Machine-learning estimates, not calculations

HfZrO4 [Pc], B on Zr's site next to Ti on Hf's site, an ordered alloy / ML-estimated HSE06 / energy lowering upon pairing, B_Zr(-1) + Ti_Hf(-1) → B_Zr–Ti_Hf(-2): 0.12 eV
cubic CaF2, Be replacing a Ca atom paired with C on the F site / ML-HSE06 (remark: shallow levels aren't counted) / +3/+1 ionization level above the VBM: 4.45 eV
4H-SiC, phosphorus replacing a carbon atom paired with palladium substituting for carbon / ML-estimated HSE06 (remark: shallow levels aren't counted) / transition level above valence band (+3/+2): 0.06 eV
monoclinic HfO2 [P21/c], first-neighbour pair formed by Fe at an interstitial site and the Ba_Hf substitutional defect / ML-estimated HSE06 / binding energy (positive if they attract) (Fermi level at the conduction band's bottom): -0.02 eV
AlAs [F-43m], Ru migration by the interstitial mechanism, zinc-blende, charge +2 / ML-r2SCAN / hopping barrier for long-range diffusion: 1.52 eV
2H-AlN, W on the Al site next to an Al vacancy / ML-predicted HSE06 / binding energy (positive if they attract) (W_Al(+3) + v_Al(0) → W_Al–v_Al(+3)): 0.52 eV
monoclinic ZrO2, W at a Zr site beside a Ti_Zr substitution / ML-HSE06 / binding energy (positive if they attract) (Ti_Zr(0) + W_Zr(0) → Ti_Zr–W_Zr(0)): 0.16 eV
ZB InP, extra H atom between lattice sites next to a single Mo atom replacing In / ML-estimated HSE06 / complex binding energy, Mo_In(-1) + H_i(+1) → Mo_In–H_i(0): 1.12 eV
diamond, single Sn atom replacing C and the Si-on-C substitution on neighbouring sites / ML-HSE06 / stabilization energy of the pair in Si_C(0) + Sn_C(0) → Si_C–Sn_C(0): -3.18 eV
bulk 2H-WS2, Re on the W sublattice adjacent to a vacancy left by a missing W atom / ML-HSE06 (remark: shallow levels aren't counted) / -1/-2 charge-state transition energy above the VBM: 0.98 eV
α-Al2O3, Mg at an Al site beside Be replacing an Al atom / ML-HSE06 / binding energy (positive if they attract) (Be_Al(+1) + Mg_Al(-1) → Be_Al–Mg_Al(0)): 0.75 eV
bixbyite In2O3 [Ia-3], V_O-Co_i pair / estimated HSE06 / binding energy associated with v_O(+2) + Co_i(+2) → v_O–Co_i(+4): -1.25 eV
crystalline InGaZnO4, with Ga and Zn ordered in rows, first-neighbour pair formed by the I_O substitutional defect and the Sc-on-In substitution / estimated HSE06 / binding energy (positive if they attract) (between neutral defects): 0.18 eV
2H-molybdenum disulfide [P6₃/mmc], complex of a F interstitial and a vanadium interstitial / ML-estimated HSE06 hybrid DFT / binding energy (positive if they attract) (between neutral defects): 1.87 eV
zinc-blende GaAs [F-43m], complex of a single Cu atom replacing Ga and Ti occupying one Ga site at nearest-neighbour separation / ML-HSE06 (remark: shallow levels aren't counted) / -1/-2 level, VBM-referenced: 1.24 eV
hafnon (HfSiO4), In on Hf's site next to a vacancy of Si / ML-HSE06 (remark: shallow levels aren't counted) / -2/-5 charge-state transition energy above the VBM: 3.43 eV